ML estimates (not simulated directly).

With ML-r²SCAN, we obtain for thulium vanadate in I4_1/a (temperature: 300 K) a tunnelling percent of conductivity of 5.3.
Calculations on Na3Zn(CO3)(PO4) in P2_1/m (temperature: 300 K) with ML-r²SCAN+U yield a tunnelling percent of conductivity of 33.9.
With ML-r²SCAN, we obtain for GaCrF6 in R-3 (temperature: 300 K) a tunnelling percent of conductivity of 3.1.
With ML-r²SCAN, we obtain for KNiIO6 in P312 (at 300 K) a tunnelling percent of conductivity of 1.6.
Calculations on Ba3Te2S in C2/c (temperature: 300 K) with ML-r²SCAN+rVV10 yield a tunnelling percent of conductivity of 5.0.
With ML-r²SCAN, we obtain for LuYMgS4 in Imma (temperature: 300 K) a tunnelling percent of conductivity of 2.2.
Calculations on BaTe3O7 in P21/c (at 300 K) with ML-r²SCAN yield a tunnelling percent of conductivity of 37.9.
With ML-r²SCAN+rVV10, we obtain for Ca3HgSe6S2 in Pmmm (temperature: 300 K) a tunnelling percent of conductivity of 12.9.
Calculations on BaBe2C2O7 in Pmn2_1 (temperature: 300 K) with ML-r²SCAN yield a tunnelling percent of conductivity of 8.5.
Calculations on Sr4HfO6 in R-3c (temperature: 300 K) with ML-r²SCAN yield a tunnelling percent of conductivity of 15.7.
Calculations on LaTeO4 in P2/c (at 300 K) with ML-r²SCAN yield a tunnelling percent of conductivity of 12.2.
With ML-r²SCAN, we obtain for Mg2SiS4 in Imma (temperature: 300 K) a tunnelling percent of conductivity of 5.7.
With ML-r²SCAN+rVV10, we obtain for Rb16V3Se10S4 in P21 (at 300 K) a tunnelling percent of conductivity of 34.9.
Calculations on AgMg2InTe4 in P-1 (at 300 K) with ML-r²SCAN yield a tunnelling percent of conductivity of 4.4.
With ML-r²SCAN, we obtain for lithium phosphate in P-42m (temperature: 300 K) a tunnelling percent of conductivity of 2.7.
With ML-r²SCAN, we obtain for SrLaRh3O7 in Cmm2 (temperature: 300 K) a tunnelling percent of conductivity of 6.4.